Predictions of a model fitted to DFT for known or invented materials (not simulated directly):

ML-r2SCAN with HSE06's shift run on amorphous Si61B29Co10 oxynitride with 42% N (remark: a learned potential made the glass; this method failed a lab check) finished: predicted Tauc-plot optical bandgap = 4.33 eV
ML-r²SCAN run on Mg₆Si₅Ir₂Os₄Au in R3̄m, no. 166 finished: predicted bandgap energy = 0.00 eV
ML-r²SCAN run on Ti in P63/mmc, dilute O solute finished: heat of solution ΔH_sol from the pure element = -3.88 eV
an ML model of a learned potential run on SiTeSe glass (atomic ratio Si:Te:Se = 24:28:48) finished: density (d) = 3.77 g/cm3
ML-r2SCAN+rVV10 run on amorphous In66W13Si11Ca10 oxide (remark: a learned potential made the glass) finished: Young's modulus = 88 GPa
an ML model of a dielectric-dependent hybrid with spin–orbit coupling run on NaNbO₃/KTaO₃ heterojunction (substrate: BaTiO₃(001)) (remark: this method failed a lab check) finished: valence band lineup (first layer measured from the second layer) = 0.23 eV
ML-r2SCAN+rVV10 run on Si₁₅H₁₄N₂ in Pm3̄, no. 200 finished: me* = 1.29 m₀
ML-HSE run on tin(IV) selenide in I4̄2d, no. 122, N_Se (remark: further charges may be stable) finished: (0/-1) CTL above the VBM = 0.75 eV
ML-r²SCAN run on Ti₃Cu₂Si₃Se₁₂ in P3̄1m, no. 162 finished: predicted bandgap energy = 0.11 eV
ML-r²SCAN run on ordered HgSe₀.₅Te₀.₅ in P1̄, no. 2 finished: formation energy = -0.17 eV/atom
ML-GGA-PBEsol run on TaIr4Al3 in I4/mmm finished: formation energy = -0.83 eV/atom
ML-r2SCAN+rVV10 run on Zr–Si–Zn–O glass (18.7 at.% Zr, 10.9 at.% Si, 5.6 at.% Zn and 64.8 at.% O) (remark: a learned potential made the glass) finished: ΔEf = -3.18 eV/atom
ML-r²SCAN run on Cu in Fm-3m, dilute Ni solute finished: heat of solution ΔH_sol from the pure element = 0.08 eV
ML-r²SCAN run on Mg₉AlBiTe₃Pd₃ in C2, no. 5 finished: direction-averaged coefficient of linear thermal expansion (CLTE) at 300 K = 14.8 ×10⁻⁶ K⁻¹
ML-r2SCANh run on Zr₃CoAg₉Sb₃S₁₅ in R3c, no. 161 finished: predicted bandgap energy = 1.53 eV
ML-r²SCAN run on ordered Zr₀.₅Ti₄.₅Hg in I4/mmm, no. 139, (112) slab finished: surface energy per unit area = 1.88 J m-2